Calculated results with some random noise added

Crystal & Space group & System & Functional & Remark & Result \\
\hline
2H-MoS2 & #194 & phosphorus–vacancy defect pair (P_S–v_S) & approximate HSE & P_S–v_S(-2) has its parts in two layers & charge-state transition level (-/2-) under the CBM 0.61 eV \\
HfZrO4 & Pc & Ti on Hf's site next to Y on Hf's site, an ordered alloy & approximate HSE & - & binding energy E_b (Ti_Hf^0 + Y_Hf^0 ⇌ (Ti_Hf-Y_Hf)^0, positive if bound) 0.27 eV \\
wurtzite AlN & P63mc & C on N's site next to a vacancy of N & approximate HSE & - & binding energy E_b (C_N^- + v_N^- ⇌ (C_N-v_N)^2-, positive if bound) 0 eV \\
InGaZnO4 & #10 & gallium–magnesium defect pair (Ga_Zn–Mg_Zn), ordered alloy structure & approximate HSE & - & binding energy E_b (neutral defects, positive if bound) -0.24 eV \\
ferroelectric orthorhombic HfO2 & - & silicon–yttrium defect pair (Si_Hf–Y_Hf) & approximate HSE & the host may rearrange around Si_Hf–Y_Hf(+2); the host may rearrange around Y_Hf(+1) & binding energy E_b (Si_Hf^+ + Y_Hf^+ ⇌ (Si_Hf-Y_Hf)^2+, positive if bound) 0.08 eV \\
cubic GaAs & - & nitrogen–vacancy defect pair (N_As–v_Ga) & approximate HSE & v_Ga can rearrange into a lower defect & binding energy E_b (N_As^0 + v_Ga^2- ⇌ (N_As-v_Ga)^2-, positive if bound) 0.17 eV \\
monoclinic ZrO2 & - & aluminum–lanthanum defect pair (Al_Zr–La_Zr) & approximate HSE & the host may rearrange around Al_Zr–La_Zr(0) & charge-state transition level (0/2-) referenced to the VBM 1.3 eV \\
α-quartz SiO2 & #154 & tin–sodium defect pair (Sn_Si–Na_i) & approximate HSE & the host may rearrange around Sn_Si–Na_i(-1) & charge-state transition level (0/-) under the CBM 2.94 eV \\
A-type La2O3 & - & fluorine–nitrogen defect pair (F_O–N_O) & approximate HSE & a level of F_O(0) may be missing & binding energy E_b (neutral defects, positive if bound) 2.63 eV \\
beta-Ga2O3 & - & beryllium–chlorine defect pair (Be_Ga–Cl_O) & approximate HSE & - & binding energy E_b (Be_Ga^0 + Cl_O^+ ⇌ (Be_Ga-Cl_O)^+, positive if bound) 0.16 eV \\
SiC & #186 & Zr_i diffusion, 4H, net charge 0, unpaired electrons: 2 & approximate HSE & If the spin changes on the way, to 0 unpaired electrons, the barrier in r2SCAN could be as low as 1.45 eV; If the spin changes on the way, to 0 unpaired electrons, the barrier in HSE06 could be as low as 1.50 eV & barrier to migration along the (0 0 1) plane 2.1 eV \\
cubic diamond (C) & - & germanium–sulfur defect pair (Ge_C–S_C) & approximate HSE & - & charge-state transition level (2+/+) referenced to the VBM 2.36 eV \\
alpha-SnO & - & gallium–yttrium defect pair (Ga_Sn–Y_Sn) & approximate HSE & - & binding energy E_b (neutral defects, positive if bound) 1.17 eV \\
fluorite CaF2 & - & vacancy–hydrogen defect pair (v_Ca–H_i) & approximate HSE & v_Ca–H_i(-3) may not be converged & binding energy E_b (v_Ca^2- + H_i^- ⇌ (v_Ca-H_i)^3-, positive if bound) -0.68 eV \\
LiTaO3 & #161 & oxygen-vacancy-assisted migration of oxygen-site sulfur, rhombohedral, doubly positive & approximate HSE & The lowest form's or the saddle's largest moves, in the smaller cell and then in HSE06, add up to over 0.8 Å, so HSE06's value is less sure & barrier to migration along the (0 0 1) plane 2 eV \\
zinc-blende SiGe & F-43m & C on Si's site next to a vacancy of Si, an ordered alloy & approximate HSE & C_Si–v_Si(0) can rearrange into a lower defect; C_Si–v_Si can rearrange into a lower defect; C_Si(0) can rearrange into a lower defect & binding energy E_b (C_Si^0 + v_Si^0 ⇌ (C_Si-v_Si)^0, positive if bound) 0.31 eV \\